A fitted model's guesses for materials that may not exist.

ML-r²SCAN gives Zn2GaCu3Pt3 intermetallic (space group C2/m, no. 12) a minimum plasma frequency of 5.3 eV.
ML-r²SCAN predicts that RhPdZnGa intermetallic (space group P4mm, no. 99) has a minimum plasma frequency of 5.0 eV.
ML-r²SCAN gives strontium nickel copper boride (SrNiCuB2) (space group I-4m2, no. 119) a minimum plasma frequency of 3.0 eV.
ML-r²SCAN predicts that SrIn7Ag6Ge5Pt3 (space group Cmcm, no. 63) has a minimum plasma frequency of 2.9 eV.
ML-r²SCAN gives HfRhPt intermetallic (space group I4mm, no. 107) a minimum plasma frequency of 4.1 eV.
ML-r²SCAN gives HfNb5Mo4 intermetallic (space group P4/mmm, no. 123) a minimum plasma frequency of 4.1 eV.
ML-r²SCAN predicts that HfNb3Se6 (space group P6322) has a minimum plasma frequency of 0.8 eV.
ML-r²SCAN predicts that Ge2MnNi (space group I4/mmm, no. 139) has a minimum plasma frequency of 3.0 eV.
ML-r²SCAN predicts that HfRh4Fe3 intermetallic (space group P4/mmm, no. 123) has a minimum plasma frequency of 3.2 eV.
ML-r²SCAN predicts that chromium iron boride (CrFeB2) (space group Amm2, no. 38) has a minimum plasma frequency of 3.5 eV.
ML-r²SCAN predicts that Ca2Zn2SiRh3Au2 (space group P4/nmm, no. 129) has a minimum plasma frequency of 3.4 eV.
ML-r²SCAN gives CoB8Ir6W (space group Pma2) a minimum plasma frequency of 2.2 eV.
ML-r²SCAN gives Ce2MgSi2 (space group P4/mbm) a minimum plasma frequency of 1.3 eV.
ML-r²SCAN predicts that TiZn15 intermetallic (space group P-6m2, no. 187) has a minimum plasma frequency of 3.9 eV.
ML-r²SCAN predicts that La2Lu6Ga (space group I4/mmm) has a minimum plasma frequency of 1.3 eV.
ML-r²SCAN gives ordered TiSn0.125Si0.875 (space group P-1, no. 2) a minimum plasma frequency of 2.0 eV.